Surrogate-model predictions (not simulated directly).

ML-r2SCAN, quasi-harmonic to first order predicts that FeAsTe (P21/c) has a r2SCAN-calculated average linear thermal expansivity at T = 300 K of 8.8 ppm/K.

ML-r2SCAN+rVV10 gives the (110) face of BaTe$_{2}$O$_{4}$F$_{2}$·H$_{2}$O (#15) an E$_{surf}$ of 0.40 J m-2.

ML-r²SCAN predicts that S in Al at 550 K has a free energy of grain boundary segregation of -1.06 eV.

ML-GGA-PBEsol predicts that Hf8Nb3MoN12 (Cmm2) has a shear modulus of elasticity of 171 GPa.

ML-GGA-PBEsol gives a neutral N vacancy in ScZr3N5 (Cm) (N-rich) a ΔE$_{f}$ of 2.76 eV.

ML-r2SCAN+rVV10 predicts that the (10-14) surface of CaCo (R-3m) has a work function Φ of 2.89 eV.

ML-HSE predicts that a lanthanum-on-strontium substitution (La$_\text{Sr}$) in Sr$_{2}$Zn$_{2}$O$_{2}$SeS (#156) (remark: further charges may be stable) has a (+/0) level relative to the valence band maximum of 3.14 eV.

ML-r²SCAN predicts that Sc5Si3 on Si(110), with segregated Mo has an interfacial energy γ of 0.51 J m-2.

ML-r²SCAN gives ThMgSi$_{2}$ (#141) a bulk modulus of 90 GPa.

an ML model of a learned potential gives amorphous Si$_{23.6}$Y$_{6}$Sc$_{5.6}$O$_{64.7}$ a mass per unit volume of 2.92 g/cm³.

ML-r²SCAN predicts that Cs$_{7}$Pa$_{3}$AgSnF$_{27}$ (#2) has an average electron effective mass of 48 m0.

ML-r2SCAN+rVV10 gives P63/mmc Co(0001) on Fd-3m Ca2Ta2O7(110) (remark: this method failed a lab check) a work of separation per unit area of 0.90 J m-2.

an ML model of the study of a defect (r2SCAN, against HSE06's band edges) gives an interstitial hydrogen atom (H$_\text{i}$) in calcium carbonate (#62) (remark: further charges may be stable) a defect formation enthalpy at mid-gap E$_{F}$ under the growth conditions most favourable to the defect of 1.98 eV.

ML-r2SCAN+rVV10 predicts that the (100) face of Fr$_{2}$CdGeS$_{4}$ (#4) has an E$_{surf}$ of 0.28 J m-2.

ML-r²SCAN predicts that In$_{2}$AlCrS$_{6}$ (#15) (remark: without LO-TO splitting) has a highest optical phonon frequency at Γ of 399 cm⁻¹.

ML-HSE gives N on S's site in Bi2AsS2 (C2/m) (remark: further charges may be stable) a (0/−) level relative to the valence band maximum of 0.00 eV.

ML-r2SCAN, quasi-harmonic to first order gives Co9Ni2Pd4 (Cm) a r2SCAN-calculated average linear thermal expansivity at T = 300 K of 12.7 ppm/K.

ML-r²SCAN predicts that amorphous gallium-germanium-sulfur (22 at.% Ga, 44 at.% Ge and 34 at.% S) (remark: a learned potential made the glass) has a total dielectric constant (electronic + ionic) of 17.6.

ML-r2SCAN+rVV10 predicts that Sc$_{7}$Al$_{7}$Bi$_{2}$Se$_{22}$S$_{2}$ (#164) (remark: without LO-TO splitting) has a highest optical phonon frequency at Γ of 483 cm⁻¹.

ML-r²SCAN predicts that Co with Cl in solid solution (650 K) has a free energy of grain boundary segregation of -1.24 eV.

ML-r2SCAN+rVV10 with HSE06 band edges gives Pm-3m KZnF$_{3}$ (110) on I-42d MgSiAs$_{2}$ (101) a valence band discontinuity ΔE$_{v}$ (positive if higher in KZnF$_{3}$) of -4.15 eV.

ML-HSE predicts that Bi$_{2}$CoSnO$_{6}$ (#15) has an ε$_{∞}$ of 5.34.

ML-r2SCAN+U gives FeSc$_{3}$O$_{6}$ (#54) (remark: without LO-TO splitting) a highest optical phonon frequency at Γ of 705 cm⁻¹.

ML-r2SCAN+rVV10 with HSE06 band edges predicts that the Ag (100)/single-layer ZrS$_{3}$ junction (remark: this method failed a lab check) has an n-type SBH of 0.09 eV.

ML-r²SCAN gives SiGe (001) contacted by CaGe$_{2}$ an interfacial energy γ of 0.42 J m-2.

ML-r2SCAN+rVV10 with HSE06 band edges gives the ZrTe$_{2}$/single-layer α-In$_{2}$Se$_{3}$ (octahedral In down) junction (remark: this method failed a lab check) an n-type SBH of -0.11 eV.

ML-r2SCAN+D3 gives amorphous silicon-antimony-selenium-sulfur (23 at.% Si, 26 at.% Sb, 33 at.% Se and 18 at.% S) (remark: a learned potential made the glass) an energy of formation per atom of -0.28 eV atom⁻¹.

ML-r²SCAN predicts that amorphous Y51Ge42Ti7 oxynitride with 17% N (remark: a learned potential made the glass) has an energy of formation per atom of -2.70 eV atom⁻¹.

ML-r2SCAN+rVV10 with HSE06 band edges predicts that Ni (001) bonded to scheelite-type LiYF$_{4}$ (101) has an n-type SBH of 4.10 eV.

ML-HSE06 + spin-orbit coupling gives a Ge/MgSSe (Se content 56.25%) heterostructure, pseudomorphic on Ge(110) (remark: this method failed a lab check) a conduction band discontinuity ΔE$_{c}$ (positive if higher in MgS$_{0.4375}$Se$_{0.5625}$) of 0.42 eV.

ML-HSE gives Ba$_{2}$ZrUO$_{6}$ (#139) an ε$_{∞}$ of 4.28.

ML-r²SCAN predicts that C$_{14}$H$_{14}$O$_{2}$S (#7) has a predicted electronic band gap of 3.33 eV.